1. a-S12Sb75Te13: ML-r²SCAN+rVV10 (remark: a learned potential made the glass) E-modulus 27.7 GPa
2. a-Zn0.52Ge0.24Sn0.18Al0.06O1.45: ML-r²SCAN+rVV10 (remark: a learned potential made the glass) E-modulus 97 GPa
3. a-H31N26Zr43 (mass density 1.820 g cm⁻³): ML-r²SCAN+rVV10 (remark: a learned potential made the glass) E-modulus 121 GPa
4. a-Bi0.79Si0.21O1.605: ML-r²SCAN+rVV10 (remark: a learned potential made the glass) E-modulus 48.4 GPa
5. a-As4S61Te35: ML-r²SCAN+rVV10 (remark: a learned potential made the glass) E-modulus 14.7 GPa
6. a-Sn4Ta39Te57: ML-r²SCAN+rVV10 (remark: a learned potential made the glass) E-modulus 41.7 GPa
7. a-Al0.65Ta0.27Si0.08OxNy (N/(N+O) = 0.46): ML-r²SCAN+rVV10 (remark: a learned potential made the glass) E-modulus 170 GPa
8. a-N37Ti63 (mass density 2.019 g cm⁻³): ML-r²SCAN+rVV10 (remark: a learned potential made the glass) E-modulus 185 GPa